Estimates from a network trained on simulations (not first-principles results)

ML-r²SCAN+rVV10 run on I41md NbAs(001) on P63/mmc MoSe2(0001) (remark: this method failed a lab check) finished: work of separation = 1.7 J/m²
ML-r²SCAN with HSE06 band edges run on cubic BaCaHfSnO6 (#216), Hf_Ba center, under the most favorable growth conditions for the defect (remark: further charges may be stable) finished: formation energy with Fermi level in mid gap = 2.7 eV
ML-r²SCAN+rVV10 run on amorphous Al76Zr15Si9 oxide (remark: a learned potential made the glass) finished: density = 3.5 g/cm³
ML-r²SCAN+rVV10 with HSE06 band edges run on 1L HfSe2/TiN (100) interface (remark: this method failed a lab check) finished: electron barrier = 0.1 eV
ML-r2SCAN run on amorphous La0.33Zr0.32Nb0.24Hf0.11Ox (remark: a learned potential made the glass) finished: static dielectric constant = 23
ML-HSEsol run on triclinic CsAs3O6 (#2) finished: estimated band gap = 5.2 eV
ML-r²SCAN+rVV10 with HSE06 band edges run on BaAu2P4 (001) [Fddd]/GaYAs2 (112) [P-4m2] [zincblende (110)] stack finished: valence offset (film less substrate) = -0.1 eV
ML-r2SCAN run on monoclinic BeGaOSe (#14), Va_Be^0 center, beryllium-rich environment finished: formation energy = 3.6 eV